Machine-learning estimates, not calculations

With ML-estimated r2SCAN, we obtain for K migration by the vacancy mechanism in TiN (Fm-3m) (rock-salt, on Ti's site, paired with a vacancy of Ti) a hopping barrier for long-range diffusion of 3.5 eV. Calculations on one F atom in place of a host Si atom adjacent to a single Na interstitial in c-Si with ML-predicted HSE06 yield a binding energy with the Fermi level at mid-gap of 0.79 eV. Calculations on Pd_i^+1 in GeO2 (P42/mnm) (rutile) with surrogate HSE06 yield an energy barrier for diffusion (excluding formation) of 0.34 eV. Calculations on Zn replacing a Ga atom beside a P atom occupying a Ga site in beta-Ga2O3 (C2/m) with ML-estimated HSE06 (remark: shallow levels aren't counted) yield a ε(+2/+1) above the valence band maximum of 0.39 eV. With ML-HSE06, we obtain for interstitial Li with Br on the O sublattice as its nearest neighbour in α-quartz SiO2 (P3221) an equilibrium binding energy at the conduction band's bottom of 0.27 eV. With ML-estimated r2SCAN, we obtain for the +2 state of Ge on interstitial sites in CaF2 (Fm-3m) (fluorite-type) a rate-limiting migration barrier of 1.7 eV. With ML-estimated HSE06, we obtain for Co_int in charge state +1 in LaAlO3 (rhombohedral) a kinetic barrier to long-range diffusion of 2.17 eV. Calculations on substitutional chromium on the carbon sublattice paired with phosphorus substituting for silicon in 4H-SiC with ML-predicted HSE06 yield a binding energy (positive if they attract) (Cr_C(+2) + P_Si(+1) → Cr_C–P_Si(+3)) of -0.63 eV. Calculations on a single Zr atom replacing Hf immediately neighbouring La on the Hf sublattice in HfSiO4 (I41/amd) with surrogate HSE06 yield a binding energy (positive if they attract) (La_Hf(-1) + Zr_Hf(0) → La_Hf–Zr_Hf(-1)) of 0 eV. Calculations on the 1NN complex of Mg on the Al sublattice with Ta substituting for Al in wurtzite AlN with ML-estimated HSE06 (remark: shallow levels aren't counted) yield a +1/0 thermodynamic level (from VBM) of 4.05 eV. With ML-HSE06, we obtain for As on O's site next to a vacancy of Hf in monoclinic HfO2 (remark: shallow levels aren't counted) a -3/-5 level, VBM-referenced of 3.93 eV. With surrogate r2SCAN, we obtain for the Mn interstitial, q = +4 in bixbyite In2O3 a kinetic barrier to long-range diffusion of 1.45 eV.